amorphous Ca52La20Ti17Al11 oxide
functional: ML-r2SCAN
remark: a learned potential made the glass
static dielectric constant ε_0: 16.7

I in Ag at 600 K
functional: ML-r2SCAN
Gibbs energy of GB segregation: -0.63 eV

orthorhombic La1 Li2 Se4 Tb1 (Cmc21)
functional: ML-r2SCAN, averaged at 300 K, over all directions
mean hole effective mass m_h*: 0.81 m_e

amorphous Si92Sr8 oxide
functional: ML-r2SCAN+rVV10
remark: a learned potential made the glass
ΔE_form: -3.00 eV per atom

monoclinic Be2 P3 Sb1 Si2 (C2)
functional: ML-r2SCAN
ε_∞ (r2SCAN): 9.9

monoclinic Cd1 In16 Mn7 O32 (C2)
functional: ML-r2SCAN+U+rVV10
ΔH_f: -1.93 eV per atom

cubic Pt1 Ra2(110) (Fm-3m)
functional: ML-r2SCAN
vacuum work function: 2.24 eV

monoclinic Hf9 Ta2 Te7 (P2/m)
functional: ML-r2SCAN
bare plasma frequency ω_pl: 2.12 eV

orthorhombic Mg1 Ni4 P11 Th6(031) (Immm)
functional: ML-r2SCAN+rVV10
surface energy: 1.41 J m-2

Nb3Co4Si2 (P-3m1)
functional: ML-r2SCAN
bare plasma frequency ω_pl: 2.23 eV

Al0.55Nb0.45O1.95 glass
functional: ML-r2SCAN with HSE06's shift
remark: a learned potential made the glass; this method failed a lab check
estimated E_g (Tauc): 4.36 eV

triclinic N4 Na1 Si6 (P1)
functional: ML-r2SCAN
remark: without LO-TO splitting
highest-frequency Γ mode without LO–TO splitting: 899 cm⁻¹

monoclinic Al1 Li1 O7 P2(001) (C2), from the bulk band edges
functional: ML-HSE06
IP: 10.31 eV

monoclinic tantalum oxynitride (C2/m)
functional: ML-r2SCAN
isotopically pure average lattice thermal conductivity at 300 K (r2SCAN, BTE): 9.3 W m⁻¹ K⁻¹

triclinic bismuth tantalate (P-1), Ta-site vacancy
functional: ML-HSE06
remark: further charges may be stable
charge-state transition level (0/1-) referenced to the VBM: 0.99 eV

Al2GeRuO8 (C2)
functional: ML-r2SCAN and HSE06
static ε_r: 19.4

orthorhombic Ac1 Na1 Po2 (Imma)
functional: ML-r2SCAN
bulk modulus: 25.3 GPa

LaBe9N7 (I-4m2)
functional: ML-HSE06
estimated energy gap: 3.06 eV

Zr0.46La0.3Al0.24O1.73 glass
functional: ML-r2SCAN+rVV10
remark: a learned potential made the glass
ΔE_form: -3.61 eV per atom

hexagonal Sn1 V1 (P63/mmc), V–Sn antisite pair, charge: 0
functional: ML-r2SCAN
site-exchange energy for two neighboring atoms: 2.80 eV

tetragonal Ag2 Hg3 Li4 S6 Se6 Sn3 (P4/nbm)
functional: ML-r2SCAN+rVV10
bulk modulus: 38.6 GPa

Zr0.64Pb0.24Ti0.12O1.76 glass
functional: ML-r2SCAN+rVV10
remark: a learned potential made the glass
modulus of elasticity: 92 GPa

Tb/c-BN(001) metal-semiconductor junction
functional: ML-r2SCAN
interfacial energy γ: 1.00 J m-2

trigonal Cd1 Cu1 F6 Sr1 (P312)
functional: ML-r2SCAN+U
CBM effective mass: 33 m_e

orthorhombic Ba1 In2 Se4 (Cccm)
functional: ML-GW (G₀W₀@r2SCAN)
estimated energy gap: 3.27 eV

orthorhombic Cu2 Sm2 Tl1 (Cmmm)
functional: ML-r2SCAN
bare plasma frequency ω_pl: 4.17 eV

rhombohedral Se2 Sr1 Tl2(0001) (R-3m)
functional: ML-r2SCAN+rVV10
IP: 4.13 eV

amorphous SiO2/HfO2 stack with an oxide layer whose cations are 50% beryllium and 50% gadolinium
functional: ML-r2SCAN
remark: a learned potential made the glass; this method failed a lab check; the HfO2 is largely crystalline
threshold voltage shift ΔV_th: -0.230 V

cubic C4 Hf3 Ti1(211) (Pm-3m)
functional: ML-r2SCAN+rVV10
surface energy: 3.05 J m-2

orthorhombic Al7 Mg1 Rh6 Si2 Tb2 (Cmmm)
functional: ML-r2SCAN
Drude plasma frequency calculated with r2SCAN: 3.88 eV

MnTeO6 (Pnn2)
functional: ML-r2SCAN+rVV10
bulk modulus: 100 GPa

Cu(110)/ML GaS contact
functional: ML-r2SCAN+rVV10
work of separation without relaxation: 0.75 J m-2